Estimates, from a fitted model

# ML-estimated formation enthalpy [eV atom⁻¹]; ML-estimated thermal conductivity λ [W/(m K)]; ML-estimated melting point [kelvins]; ML-estimated Debye temperature [K]
Mg₁.₀₉Zn₀.₉₁O₂, -2.51 11 2100 612
NaH2ClO, -1.46 1.8 580 328
Ti₁₅ZrSi₇C₉, -0.87 31 2400 726
Ag₃P, 0.03 26 950 203
NiCd₂, -0.06 72 890 235
Lu₃Ge₂Zr₆, -0.55 4.2 1800 261
Y3Sn2 (P4/mbm), -0.79 1.9 2100 277
Sn0.5Ca0.5S, -1.45 1.6 1300 283
Sn₂AgY₂Cl₁₅, -1.63 0.65 580 167
In0.99Sb0.01, -0.05 66 400 112
SrH₄SO₆, -1.75 1.0 730 344
Ni(GaF4)2, -2.71 4.0 1200 438
AgTl₃S₂, -0.30 0.45 760 117
YNiSn4 (Cmcm), -0.48 22 1100 255
CuO₆, -0.06 3.6 360 267
Zr0.1Hf0.9N1.33, -1.81 4.0 2700 477
trigonal ErTeI (P3m1), -1.55 1.6 1500 146
TiZr₀.₉Hf₀.₁F₆.₅, -3.71 2.9 1400 366
K7MnSb3, -0.53 1.0 980 173
Sc₂Ge₂S₇, -1.20 2.5 1300 302
Pt₂Co, -0.09 58 1800 298
Ta0.8648P0.0552As, -0.60 5.2 2000 345
cubic MoN₂ (Fm-3m), -0.22 55 1900 714
Ni₃Sc, -0.43 27 1600 415
Co₄O₅, -1.34 12 1900 521
Rh₂Ti, -0.62 17 1800 362
CeLiF₄, -4.02 2.7 1300 382
Cs₂As₃Br₁₁, -0.86 0.43 540 116
Ta₂SrH₂₄O₁₈, -1.44 1.3 620 360
P₀.₉Sn₀.₁, -0.07 3.6 910 328
TiSr₂Br₈, -1.93 0.48 700 149
cubic MnLi (Fd-3m), -0.01 19 890 328